Estimates, from a fitted model

ML-estimated volume per atom [Å^3]
K4V2H2O5F8, 14.4
NdAlAu2, 20
Tb3Mn13B2, 14.4
LiZrH4N3, 9.0
LaGaB2O6, 10.8
Ga2Se5, 25
NaI4Au, 37
Ba2CaV2CrF14, 13.9
ZrAg2Se3, 23
H2BaCSeO3F, 13.5
Fe2Te2H6SeO13, 11.1
RbAlH5As3O12, 12.1
orthorhombic Ni6Ir5O16 (Pnma), 10.0
Ho2TeN2O13, 14.2
LaGePd2 (P6222), 20
Tb10IAl3, 28